Estimated by a model fitted to DFT

Crystal, Symmetry, Case, Theory, Remark, Result
monoclinic HfO2, -, "extra, interstitial Cu atom next to an extra, interstitial Li atom", ML-estimated HSE06, -, reaction energy gain for Cu_i(-1) + Li_i(-1) → Cu_i–Li_i(-2) 0.32 eV
4H-SiC, -, B_Si-N_Si complex, surrogate HSE06, shallow levels aren't counted, E(-1/-2) − E_VBM 3.03 eV
α-quartz SiO2, -, complex of Mg replacing a Si atom and a Be atom at an interstitial site, ML-predicted HSE06, shallow levels aren't counted, (+2/+1) level measured from the valence band maximum 0.41 eV
diamond cubic Si, Fd-3m, O_Si-Se_Si pair, surrogate HSE06, -, equilibrium binding energy at mid-gap 2.44 eV